Estimates for ideal, clean interfaces

Calculations on C40-structured NbSi₂(0001) covered by Au(111) with ML-predicted r²SCAN+rVV10 (remark: this method has passed no lab check, and failed one on pairs that react) yield a work of separation of 2.7 J/m². With ML-predicted r²SCAN+rVV10, we obtain for Cu(100)/Os(101̄0) a work of separation of 4.2 J/m². Calculations on BaHCl(101)/RuSe₂(100) with ML-predicted r²SCAN+rVV10 yield a work of separation of 1 J/m². Calculations on P63/mmc Re(0001) on P21/c La2SiO5(10-1) with ML-predicted r²SCAN+rVV10 (remark: this method failed a lab check: work of separation) yield a work of separation of 1.3 J/m². Calculations on SrTl(110)/Na(100) with ML-predicted r²SCAN+rVV10 yield a work of separation of 0.7 J/m². Calculations on ScGe(001)/TaIrTe₄(001) with ML-predicted r²SCAN+rVV10 yield a work of separation of 0.7 J/m². With ML-predicted r²SCAN+rVV10, we obtain for Cu₃TaSe₄(100)/BaWO₄(001) a work of separation of 0.7 J/m². With ML-predicted r²SCAN+rVV10, we obtain for Pt₂Si(101)/Nb₃Se₄(112̄0) a work of separation of 1.2 J/m². Calculations on Ca(111)/AgCuS(001) with ML-predicted r²SCAN+rVV10 (remark: this method failed a lab check: work of separation) yield a work of separation of 2.6 J/m². Calculations on MgB₄(001)/GaSe(0001) (P6₃/mmc) with ML-predicted r²SCAN+rVV10 yield a work of separation of 0.3 J/m². Calculations on Fm-3m Al(111) on I4/mmm MoSi2(101) with ML-predicted r²SCAN+rVV10 yield a work of separation of 2.4 J/m². Calculations on CaCN₂(011̄2)/MnTiO₃(0001) with ML-predicted r²SCAN+rVV10 yield a work of separation of 0.9 J/m². Calculations on TaN(101̄0) (P6̄m2)/KSnAs(101̄0) with ML-predicted r²SCAN+rVV10 (remark: this method failed a lab check: work of separation) yield a work of separation of 1 J/m². Calculations on PdSb₂(111)/MgBe₂N₂(0001) with ML-predicted r²SCAN+rVV10 (remark: this method failed a lab check: work of separation) yield a work of separation of 0.8 J/m². Calculations on TaB₂(101̄1)/TaN(101̄1) (P6̄2m) with ML-predicted r²SCAN+rVV10 yield a work of separation of 3 J/m². With ML-predicted r²SCAN+rVV10, we obtain for Ta₂AlC(0001)/Li(100) a work of separation of 2.4 J/m². Calculations on Mg(101̄0)/VRh₃(111) with ML-predicted r²SCAN+rVV10 yield a work of separation of 3.1 J/m². With ML-predicted r²SCAN+rVV10, we obtain for Na(100)/CrO₂(100) a work of separation of 2.1 J/m². With ML-predicted r²SCAN+rVV10, we obtain for LaMg(110)/Al(111) a work of separation of 2.1 J/m². Calculations on Sc(0001) on HfSiO4(100) (zircon structure) with ML-predicted r²SCAN+rVV10 (remark: this method failed a lab check: a work of adhesion's change between two substrates) yield a work of separation of 1.8 J/m². With ML-predicted r²SCAN+rVV10, we obtain for Cr₂AlC(101̄0)/As₂S₃(010) (remark: this method failed a lab check: work of separation) a work of separation of 1.1 J/m². Calculations on AcH₂(110)/TaGe₂(0001) with ML-predicted r²SCAN+rVV10 yield a work of separation of 1.9 J/m². Calculations on PdSi(011)/hexagonal BN(0001) with ML-predicted r²SCAN+rVV10 (remark: this method failed a lab check: work of separation) yield a work of separation of 0.3 J/m². With ML-predicted r²SCAN+rVV10, we obtain for Nb(110)/Co₂MnGe(111) a work of separation of 4.8 J/m².